Within ML-r2SCAN+rVV10, trigonal Sb2Te(0001) deposited on δ-Ni2Si(100) (remark: this method failed a lab check) is found to have a work of separation (WoS) of 1.85 J/m².
Within ML-r2SCAN+rVV10, hcp thallium(10-11) deposited on cubic TbHg(110) (remark: this method failed a lab check) is found to have a work of separation (WoS) of 1.51 J/m².
Within ML-r2SCAN+rVV10, C15 YPt2(111) deposited on orthorhombic SrCaSi(001), fit 2 (remark: this method failed a lab check) is found to have a work of separation (WoS) of 2.20 J/m².
Within ML-r2SCAN+rVV10, cubic zinc sulfide (110) deposited on monoclinic arsenic telluride (001) (remark: this method failed a lab check) is found to have a work of separation (WoS) of 0.26 J/m².
marcasite-type copper diselenide (010) deposited on CsCl-type PrCd(110), fit 4 was studied in ML-r2SCAN+rVV10 (remark: this method failed a lab check), where its work of separation (WoS) equals 2.92 J/m².
rutile iridium oxide (110) deposited on trigonal tin diselenide (0001) was studied in ML-r2SCAN+rVV10 (remark: this method failed a lab check), where its work of separation (WoS) equals 0.52 J/m².
cubic silver chloride (110) deposited on cubic lanthanum aluminate (110) was studied in ML-r2SCAN+rVV10 (remark: this method failed a lab check), where its work of separation (WoS) equals 1.19 J/m².
Within ML-r2SCAN+rVV10, hexagonal Ti2AlC(0001) deposited on cubic zinc selenide (110) (remark: this method failed a lab check) is found to have a work of separation (WoS) of 2.61 J/m².
Within ML-r2SCAN+rVV10, cubic ruthenium monosilicide (110) deposited on hexagonal SrAgP(10-10) (remark: this method failed a lab check) is found to have a work of separation (WoS) of 1.73 J/m².
P-3m1 La2O3(0001) on I41/a SrMoO4(001) was studied in ML-r2SCAN+rVV10 (remark: this method failed a lab check), where its work of separation (WoS) equals 1.10 J/m².
orthorhombic ditungsten carbide (101) deposited on perovskite yttrium scandate (001) was studied in ML-r2SCAN+rVV10 (remark: this method failed a lab check), where its work of separation (WoS) equals 2.56 J/m².
fcc palladium(110) deposited on β-ZrMo2O8(001) was studied in ML-r2SCAN+rVV10 (remark: this method failed a lab check), where its work of separation (WoS) equals 1.16 J/m².
Within ML-r2SCAN+rVV10, hexagonal LaGa2(0001) deposited on cubic scandium oxide (100) (remark: this method failed a lab check) is found to have a work of separation (WoS) of 1.83 J/m².
Within ML-r2SCAN+rVV10, rhombohedral RbDyO2(10-14) deposited on perovskite praseodymium scandate (100) (remark: this method failed a lab check) is found to have a work of separation (WoS) of 1.02 J/m².
Within ML-r2SCAN+rVV10, cubic thallium hexachloroplatinate (110) deposited on silica(100) [P4_12_12] (remark: this method failed a lab check) is found to have a work of separation (WoS) of 0.96 J/m².
trigonal silica(10-10) deposited on monoclinic strontium metasilicate (10-1) was studied in ML-r2SCAN+rVV10 (remark: this method failed a lab check), where its work of separation (WoS) equals 1.96 J/m².
Within ML-r2SCAN+rVV10, cubic gallium antimonide (110) deposited on orthorhombic SrGd2O4(100) (remark: this method failed a lab check) is found to have a work of separation (WoS) of 0.56 J/m².
tetragonal tin(110) deposited on monoclinic yttrium tantalate (010) was studied in ML-r2SCAN+rVV10 (remark: this method failed a lab check), where its work of separation (WoS) equals 0.35 J/m².
Fd-3m YRh2(111) on I4/mmm BaO2(110) was studied in ML-r2SCAN+rVV10 (remark: this method failed a lab check), where its work of separation (WoS) equals 3.70 J/m².
cubic potassium magnesium fluoride (100) deposited on BaZnOTe(010) [Cmcm] was studied in ML-r2SCAN+rVV10 (remark: this method failed a lab check), where its work of separation (WoS) equals 0.33 J/m².
Within ML-r2SCAN+rVV10, tetragonal barium orthostannate (001) deposited on trigonal tellurium(10-10) (remark: this method failed a lab check) is found to have a work of separation (WoS) of 0.40 J/m².
Within ML-r2SCAN+rVV10, I4/mmm TiH2(101) on Pnma NiSi(001) (remark: this method failed a lab check) is found to have a work of separation (WoS) of 2.34 J/m².
hexagonal magnesium(0001) deposited on cubic calcium telluride (100) was studied in ML-r2SCAN+rVV10 (remark: this method failed a lab check), where its work of separation (WoS) equals 0.46 J/m².
cubic strontium sulfide (100) deposited on rhombohedral cesium dichloroiodide (11-20) was studied in ML-r2SCAN+rVV10 (remark: this method failed a lab check), where its work of separation (WoS) equals 0.26 J/m².
Within ML-r2SCAN+rVV10, hexagonal magnesium diboride (10-11) deposited on cubic gallium arsenide (110) (remark: this method failed a lab check) is found to have a work of separation (WoS) of 1.35 J/m².
Heusler Co2FeSi(110) deposited on cubic gallium phosphide (110) was studied in ML-r2SCAN+rVV10 (remark: this method failed a lab check), where its work of separation (WoS) equals 2.35 J/m².
A15 Nb3Te(111) deposited on cubic barium selenide (100) was studied in ML-r2SCAN+rVV10 (remark: this method failed a lab check), where its work of separation (WoS) equals 1.21 J/m².
bcc chromium(110) deposited on rhombohedral strontium nitride bromide (10-14) was studied in ML-r2SCAN+rVV10 (remark: this method failed a lab check), where its work of separation (WoS) equals 1.30 J/m².
Within ML-r2SCAN+rVV10, P4/nmm BaHI(001) on Pm-3m MgAg(100) (remark: this method failed a lab check) is found to have a work of separation (WoS) of 0.47 J/m².
Fm-3m NaF(100) on Fm-3m Au(111) was studied in ML-r2SCAN+rVV10 (remark: this method failed a lab check), where its work of separation (WoS) equals 0.45 J/m².
Within ML-r2SCAN+rVV10, orthorhombic zinc germanium nitride (010) deposited on fluorite calcium fluoride (110) (remark: this method failed a lab check) is found to have a work of separation (WoS) of 0.86 J/m².
Fm-3m Al(110) on Fm-3m Rh(100) was studied in ML-r2SCAN+rVV10 (remark: this method failed a lab check), where its work of separation (WoS) equals 5.55 J/m².